Machine-learning estimates for real and hypothetical materials

## I4/mmm WSi2(001) on P63/mmc LiNbO2(0001)
ML-r2SCAN+rVV10 results
remark: this method failed a lab check
work of interfacial separation: 0.92 J/m2

## Te$_4$O$_9$(0001)/AgI(111)B stack
ML-r2SCAN+rVV10 results
remark: this method failed a lab check
work of interfacial separation: 0.27 J/m2

## Pt$_2$Si(101)/KI(100) stack
ML-r2SCAN+rVV10 results
remark: this method failed a lab check
work of interfacial separation: 0.52 J/m2

## InSe(0001) [P6$_3$/mmc]/SrTl(111) stack
ML-r2SCAN+rVV10 results
remark: this method failed a lab check
work of interfacial separation: 0.92 J/m2

## Nb$_4$AlC$_3$(0001)/PbS(111) stack
ML-r2SCAN+rVV10 results
remark: this method failed a lab check
work of interfacial separation: 2.25 J/m2

## SrMg$_2$As$_2$(0001)/AlInN$_2$(100) [wurtzite (11-20)] stack
ML-r2SCAN+rVV10 results
remark: this method failed a lab check
work of interfacial separation: 1.78 J/m2

## ZnSe(110)/Pt$_2$Si(112) stack
ML-r2SCAN+rVV10 results
remark: this method failed a lab check
work of interfacial separation: 1.32 J/m2

## P63mc MoN(11-20) on I4/mmm Ca4Bi2O(001)
ML-r2SCAN+rVV10 results
remark: this method failed a lab check
work of interfacial separation: 1.63 J/m2

## KErTe$_2$(10-11)/BAs(110) stack
ML-r2SCAN+rVV10 results
remark: this method failed a lab check
work of interfacial separation: 0.40 J/m2

## PdTe(10-10)/Y$_3$Al$_5$O$_{12}$(110) stack
ML-r2SCAN+rVV10 results
remark: this method failed a lab check
work of interfacial separation: 0.88 J/m2

## I4/mmm In(001) on Pm-3m KZnF3(100)
ML-r2SCAN+rVV10 results
remark: this method failed a lab check
work of interfacial separation: 0.50 J/m2

## Cmcm CaAg(010) on P-4m2 InGaSb2(100) [zincblende (110)]
ML-r2SCAN+rVV10 results
remark: this method failed a lab check
work of interfacial separation: 1.27 J/m2

## Be$_2$C(111)/Ca$_3$BN$_3$(110) stack
ML-r2SCAN+rVV10 results
remark: this method failed a lab check
work of interfacial separation: 1.13 J/m2

## P4/mmm MnPd(001) on Cmc21 Y3GaO6(110), fit 2
ML-r2SCAN+rVV10 results
remark: this method failed a lab check
work of interfacial separation: 1.38 J/m2

## R-3c Ba3W2O9(01-12) on Fm-3m KF(100)
ML-r2SCAN+rVV10 results
remark: this method failed a lab check
work of interfacial separation: 0.43 J/m2

## NiAl(110)/CeO$_2$(111) stack
ML-r2SCAN+rVV10 results
remark: this method failed a lab check
work of interfacial separation: 1.63 J/m2